Using ScPt₂Al? Its ML-estimated bulk modulus is 130 gigapascals.
Using Fe₁.₁₃Se₁.₄₉Te₀.₅₁? Its ML-estimated bulk modulus is 46.3 gigapascals.
Using CdGe (P6₃/mmc)? Its ML-estimated bulk modulus is 57 gigapascals.
Using As3H5S10 (P-1)? Its ML-estimated bulk modulus is 10.5 gigapascals.
Using Cr₀.₀₄In₀.₉₆Se? Its ML-estimated bulk modulus is 45.5 gigapascals.
Using AsCrSe₃? Its ML-estimated bulk modulus is 37.8 gigapascals.
Using CrTi₂O (P6₃/mmc)? Its ML-estimated bulk modulus is 204 gigapascals.
Using Ho2Te2O7? Its ML-estimated bulk modulus is 93 gigapascals.